At the ML-r2SCAN, quasi-harmonic to first order level, Al13Si14As3C12 [P1] shows an αV/3 at room temperature (r2SCAN) of 3.8 10⁻⁶/K. At the ML-DFT-r2SCAN level, Ru3Ni [Pm-3m] shows an average linear thermal expansion coefficient at room temperature of 8.7 10⁻⁶/K. At the ML-r2SCAN, quasi-harmonic to first order level, La6Tb3Nb6SbTe4 [C2/m] shows an αV/3 at room temperature (r2SCAN) of 9.8 10⁻⁶/K. At the ML-DFT-r2SCAN level, NaAc7NdNbO15 [Cc] shows an average linear thermal expansion coefficient at room temperature of 9.6 10⁻⁶/K.